Estimated by a model fitted to DFT

film of R-3m HgIn(10-14) on Fm-3m Cu(110) by ML-estimated r2SCAN+rVV10 -> W_sep 2.17 J m-2
film of P6_3/mmc C(0001) on P4_2/mnm MoO2(001) by ML-estimated r2SCAN+rVV10 -> W_sep 0.54 J m-2
film of Pnma SrRuO3(010) on Fm-3m Ag(100) by ML-estimated r2SCAN+rVV10 -> W_sep 1.81 J m-2
film of P6_3/mmc MnTe(10-10) on Fm-3m SrSe(100) by ML-estimated r2SCAN+rVV10 -> W_sep 0.28 J m-2
film of Ti(0001) on Pd2Si(10−11) (Fe2P structure) by ML-estimated r2SCAN+rVV10 (remark: this method has passed no lab check, and failed one on pairs that react) -> W_sep 3.99 J m-2
F-43m NiMnSb(110) on Pnma SnS(100) by ML-estimated r2SCAN+rVV10 (remark: this method failed a lab check: work of separation) -> W_sep 0.9 J m-2
film of Pm-3m TmAu(100) on P6_3/mmc Be(0001) by ML-estimated r2SCAN+rVV10 -> W_sep 2.9 J m-2
film of Fm-3m Co(110) on Fm-3m MgS(100) by ML-estimated r2SCAN+rVV10 (remark: this method failed a lab check: work of separation) -> W_sep 1.6 J m-2
film of P-3m1 SiTe2(0001) on F-43m ScPtSb(110) by ML-estimated r2SCAN+rVV10 (remark: this method failed a lab check: work of separation) -> W_sep 0.94 J m-2
film of Pm-3m LaSn3(111) on Fm-3m Al(111) by ML-estimated r2SCAN+rVV10 -> W_sep 1.36 J m-2
film of P4_2/mbc SeO2(100) on P4_12_12 SiO2(101) by ML-estimated r2SCAN+rVV10 -> W_sep 2.07 J m-2
film of I4/mmm In(001) on C2/m TaSb2(10-1) by ML-estimated r2SCAN+rVV10 -> W_sep 1.23 J m-2
film of I4_1/amd YSi2(001) on P2_1/m PbTi3O7(001) by ML-estimated r2SCAN+rVV10 (remark: this method failed a lab check: work of separation) -> W_sep 0.95 J m-2
film of Cmcm ZrSi(010) on P6_3/mmc Ti(10-11) by ML-estimated r2SCAN+rVV10 -> W_sep 4.16 J m-2
film of La(001) on N-terminated Ta2N(11−21) (ε-Fe2N structure) by ML-estimated r2SCAN+rVV10 (remark: this method has passed no lab check, and failed one on pairs that react) -> W_sep 2.5 J m-2
film of P-3m1 La2O2S(01-11) on Pna2_1 ZnSiN2(100) by ML-estimated r2SCAN+rVV10 -> W_sep 1.62 J m-2
film of Fm-3m NiSi2(110) on Fm-3m ThN(100) by ML-estimated r2SCAN+rVV10 -> W_sep 2.33 J m-2
film of C2/m Al2O3(100) on Fd-3m CoAl2O4(100) by ML-estimated r2SCAN+rVV10 -> W_sep 1.29 J m-2
Fm-3m Au(100) on Cmcm ZrSi(010) by ML-estimated r2SCAN+rVV10 -> W_sep 2.86 J m-2
film of Pm-3m HfRu(110) on P6_3/mmc SrAgP(10-10) by ML-estimated r2SCAN+rVV10 (remark: this method failed a lab check: work of separation) -> W_sep 1.72 J m-2
film of P6_3/mmc Ti2AlC(0001) on F-43m BP(111)B by ML-estimated r2SCAN+rVV10 (remark: this method failed a lab check: work of separation) -> W_sep 4.11 J m-2
film of P6/mmm TaB2(10-11) on Fm-3m K2Pt(110) by ML-estimated r2SCAN+rVV10 (remark: this method failed a lab check: work of separation) -> W_sep 1.37 J m-2
film of Ccce AuSn4(001) on Ibam SiS2(010) by ML-estimated r2SCAN+rVV10 (remark: this method failed a lab check: work of separation) -> W_sep 0.22 J m-2
I4/mmm In(001) on P41212 Ti5Si4(101) by ML-estimated r2SCAN+rVV10 -> W_sep 2.15 J m-2
film of Fm-3m Pt(111) on P312 SrGeTeO6(0001) by ML-estimated r2SCAN+rVV10 (remark: this method failed a lab check: work of separation) -> W_sep 0.66 J m-2
film of P6/mmm BaAg5(0001) on R-3 NaBiO3(0001) by ML-estimated r2SCAN+rVV10 (remark: this method failed a lab check: work of separation) -> W_sep 2.24 J m-2
film of P2_13 CoSi(110) on I4/mcm Ta5Ge3(110) by ML-estimated r2SCAN+rVV10 -> W_sep 3.84 J m-2
film of P-6m2 TaN(10-10) on R-3m PtCoO2(0001) by ML-estimated r2SCAN+rVV10 -> W_sep 4.09 J m-2
film of Fm-3m Au(111) on R-3c GaF3(10-14) by ML-estimated r2SCAN+rVV10 (remark: this method failed a lab check: work of separation) -> W_sep 0.47 J m-2
film of Pm-3m HoTl(100) on P4/nmm SnO(001) by ML-estimated r2SCAN+rVV10 (remark: this method failed a lab check: work of separation) -> W_sep 1.64 J m-2
film of P6_3/mcm Ti5Si3(0001) on P-3m1 HfSe2(0001) by ML-estimated r2SCAN+rVV10 (remark: this method failed a lab check: work of separation) -> W_sep 1.51 J m-2
film of P4/mmm FePt(100) on P6_3/mcm Ti5Si3(0001) by ML-estimated r2SCAN+rVV10 -> W_sep 4.48 J m-2